# Estimates from a network trained on simulations for materials that may not exist (not calculations)

- a-SiO2-CaO-ZrO2 (molar ratio 60:27:13): ML-r²SCAN+rVV10 (remark: a learned potential made the glass) formation energy per atom -3.18 eV per atom
- (001)-oriented Co3InCr2MnCs2F18 surface [No. 2]: ML-r²SCAN+U E_surf 0.40 J m⁻²
- Y(0001) on TaSi2(0001) (C40 structure): ML-r²SCAN+rVV10 (remark: this method failed a lab check) work of separation W_sep 3.35 J m⁻²
- GaLa6As4S [No. 186]: ML-DFT-r2SCAN ρ(300 K) 96 μΩ-cm
- CuAu(101) on BaF2(110) (fluorite structure): ML-r²SCAN+rVV10 (remark: this method failed a lab check) work of separation W_sep 0.41 J m⁻²
- Hf5Si3/H-terminated diamond(001) contact: ML-r²SCAN with HSE06 band edges (remark: this method failed a lab check) electron Schottky barrier 4.82 eV
- CsRb2V3O12B2 [No. 38]: ML-DFT-r2SCAN E_f -2.56 eV per atom
- La2SiAt2 [No. 164]: ML-DFT-HSE06 estimated VBM–CBM gap 0.57 eV
- BaFeSn3 [I4mm]: ML-DFT-r2SCAN Drude plasma energy ħΩ_p 2.74 eV
- In0.125Ga0.875As0.125Sb0.875–In0.9375Ga0.0625P heterointerface, pseudomorphic on InAs0.9375Sb0.0625(001): ML-HSE06 + spin-orbit coupling (remark: this method failed a lab check) band offset VBM(In0.125Ga0.875As0.125Sb0.875) − VBM(In0.9375Ga0.0625P) 0.74 eV
- CuGa2InNa2F14 [No. 25]: ML-DFT-r2SCAN E_f -2.64 eV per atom
- Ag(001) on top of MgF2(110): ML-r²SCAN+rVV10 (remark: this method failed a lab check) work of separation W_sep 0.52 J m⁻²
- I-4 Cu2ZnSnS4(100) on Pmc21 InGaN2(010) [wurtzite (10-10)]: ML-r²SCAN+rVV10 (remark: this method failed a lab check) work of separation W_sep 1.36 J m⁻²
- amorphous Si17Ge9Se37Te37: ML-r²SCAN+rVV10 (remark: a learned potential made the glass) density ρ 4.34 g/cm³
- (001)-oriented CoMn2Si3 surface [No. 19]: ML-DFT-r2SCAN E_surf 1.89 J m⁻²
- Fm-3m Rb2PtCl6(110) on I4/mmm Ca4As2O(001): ML-r²SCAN+rVV10 (remark: this method failed a lab check) work of separation W_sep 0.61 J m⁻²
- PrKGeSe4 [No. 8]: ML-r²SCAN+rVV10 hole mass 0.80 m_0
- MoSeCl [P-1], (101) surface, from the bulk band edges: ML-r²SCAN+rVV10 ionization potential (IP) 5.35 eV
- Pb(111) on top of Pd2Si(0001): ML-r²SCAN+rVV10 (remark: this method failed a lab check) work of separation W_sep 1.73 J m⁻²
- (10-14)-oriented TiScN2 surface [No. 166]: ML-DFT-r2SCAN r2SCAN-calculated hydrogen adsorption energy ΔE_H 0.36 eV
- PdS2 [No. 61]: ML-HSE06 + spin-orbit coupling effective mass of electrons 0.56 m_0
- NiHfF6 [P-31c], (0001) surface: ML-r²SCAN+rVV10 E_surf 0.58 J m⁻²
- (100)-oriented LaSe surface [No. 225]: ML-DFT-PBEsol vacuum work function 2.45 eV
- film of Pca21 Bi2MoO6(100) on Cm InGa3N4(010) [wurtzite (11-20)]: ML-r²SCAN+rVV10 with HSE06 band edges band offset VBM(Bi2MoO6) − VBM(InGa3N4) -1.06 eV
- La3PtGe2 [Pnma], (101) surface: ML-DFT-r2SCAN E_surf 0.84 J m⁻²
- Y7LuCo8O28 [R-3]: ML-r²SCAN+U estimated VBM–CBM gap 0.78 eV
- AlBa3Sb3 [No. 64]: ML-r²SCAN+rVV10 B0 33.4 GPa
- NaLaGeTe3 [No. 11], at a temperature of 300 K: ML-r²SCAN+rVV10 isotope-pure lattice thermal conductivity (LTC) 0.93 W/m·K
- ordered Ga0.25Al0.75N [No. 6], Mg_{Al}: an ML model of the study of a defect (r²SCAN, against HSE06's band edges) (remark: further charges may be stable) defect formation energy E_f (EF at midgap, most favorable chemical potentials) 0.55 eV
- (30-1)-oriented Be2HfMg3B26 surface [No. 5]: ML-RPBE RPBE ΔE_ads(*C) 2.02 eV
- Na2CoAgF6 [P-3m1]: ML-DFT-r2SCAN hole mass 15.5 m_0
- SrAs2 [P21/m]: ML-DFT-r2SCAN (remark: without LO-TO splitting) highest-frequency Γ mode without LO–TO splitting 233 cm⁻¹